Crystal, Space group, System, Functional, Remark, Result
"junction between Si0.65625Ge0.34375 and Si0.125Ge0.84375Sn0.03125, coherently strained to (001)-oriented GaAs", -, -, ML-HSE06+SOC, this method failed a lab check, hole barrier from Si0.65625Ge0.34375 into Si0.125Ge0.84375Sn0.03125 -0.39 eV
B1 LaBi(100) deposited on hexagonal Dy(10-10), -, -, ML-r2SCAN+rVV10, this method failed a lab check, work of separation (WoS) 1.56 J m⁻²
4H-SiC covered by a-YO0.33N0.78, -, -, ML-r2SCAN with hybrid band edges, a learned potential made the glass; this method failed a lab check, conduction band offset (Y1O0.33N0.78 relative to 4H-SiC) -0.81 eV
Mg2GaSbS5, Pnma, "(001)-oriented surface, from the bulk band edges", ML-r2SCAN+rVV10, -, ionization potential (IP) 6.15 eV
a-AsSe (atomic ratio As:Se = 29:71), -, -, ML-r²SCAN, a learned potential made the glass, DC dielectric constant 10.3
largely disordered SrZr/a-SiO2 interface, -, -, ML-r²SCAN, a learned potential made the glass, rigid work of separation 3.34 J m⁻²
Y3AsS3, R3c, -, ML-r²SCAN, -, formation enthalpy -2.20 eV per atom
amorphous In75Hf25 oxide, -, -, ML-r2SCAN+rVV10, a learned potential made the glass, Young's modulus E 115 GPa
CaSr2NiIr8, R-3m, -, ML-r²SCAN, -, predicted E_gap 0.00 eV
IrTl on amorphous Al2O3, -, -, ML-r²SCAN, a learned potential made the glass; this method failed a lab check, effective work function of the metal on the dielectric 3.97 eV
Ba5ScMo3, P63/mcm, -, ML-r2SCAN+rVV10, -, K_0 19.8 GPa
Ge2TeSiAs4, P3m1, at 300 K, ML-r2SCAN+rVV10, -, lattice contribution to thermal conductivity in the isotopically pure limit 14.5 W/m·K
ZnNiMnO4, Imma, -, ML-r2SCAN+U, -, shear modulus G 75 GPa
ordered InMg0.5Zn0.5, P4/mmm, -, ML-r²SCAN, -, shear modulus G 12.2 GPa
Cs3NiO2(O2), P21/c, -, ML-r2SCAN+U, -, effective mass of holes 20.1 m_e
Sr3Rh/a-ZrO2 interface, -, -, ML-r²SCAN, a learned potential made the glass, rigid work of separation 2.74 J m⁻²
AgZrP2S6, P-31c, missing P atom, ML-r2SCAN+rVV10 with HSE06 band edges, further charges may be stable, E(0/-1) - E_VBM 1.19 eV
1L arsenene supported on Ir(100), -, -, ML-r2SCAN+rVV10, -, unrelaxed W_sep 2.55 J m⁻²
CuGa2/AlP(001) interface, -, -, ML-r²SCAN, -, γ_int 0.80 J m⁻²
CaAg2TeAuF7, Fdd2, "(110)-oriented surface, from the bulk band edges", ML-HSE06, -, ionization potential (IP) 6.67 eV
Ga3AsS4, Pmn21, "Ga vacancy hopping, ion charge: 1, path: the easiest", ML-r2SCAN on a learned potential's paths, -, migration barrier 1.09 eV
LaIr12, I4/mmm, -, "ML-r2SCAN, quasi-harmonic to first order", -, r2SCAN-calculated average linear thermal expansivity at T = 300 K 6.6 10⁻⁶/K
1L Bi2Se3 supported on Pb(110), -, -, ML-r2SCAN+rVV10 with HSE06 band edges, this method failed a lab check, φ_Bn -0.84 eV
Bi2OS2, P4/nmm, F dopant on an O site, ML-r2SCAN+rVV10 with HSE06 band edges, further charges may be stable, E(+1/0) - E_VBM 1.27 eV
LaAsO4, I41/amd, Ti dopant on a La site, ML-HSE06, further charges may be stable, E(0/-1) - E_VBM 4.91 eV
a-GaGeTeSe (atomic ratio Ga:Ge:Te:Se = 6:21:44:29), -, -, ML-r2SCAN+D3, a learned potential made the glass, form. energy -0.09 eV per atom
Sr2Cu4Ge9Ru6, P-6m2, -, ML-r²SCAN, -, predicted E_gap 0.00 eV
Nd3Cu4Ge4, Immm, -, ML-r²SCAN, -, shear modulus G 64 GPa
Mg3WO6, R-3, C dopant on an O site, ML-HSE06, further charges may be stable, E(+1/0) - E_VBM 3.43 eV
YRhB2O6, C2/m, Ni dopant on a Rh site, ML-r2SCAN with HSE06 band edges, further charges may be stable, E(0/-1) - E_VBM 1.27 eV
largely disordered Ru3Ca/a-HfO2 interface, -, -, ML-r²SCAN, a learned potential made the glass, rigid work of separation 3.63 J m⁻²
ZnSiP2, I-42d, -, ML-r2SCANh, -, ε_s 10.6